A fitted model's guesses for real and hypothetical materials:

We ran ML-DFT (r2SCAN) on a neutral S vacancy (V_S) in Tl3SbS3 (R3c, #161) (S-rich limit) and found that its formation energy is 1.84 eV.
When O-doped Ag at 900 K is calculated with ML-DFT (r2SCAN), the free energy of segregation to grain boundaries is -0.32 eV.
When Ag2SeBr8 (I4122) is calculated with ML-r2SCAN+rVV10, the mean electron effective mass is 0.62 electron masses.
We ran ML-DFT (r2SCAN) on the (10-14) surface of LaZrPd7Rh4Au6 (R3m) and found that its work function is 4.51 eV.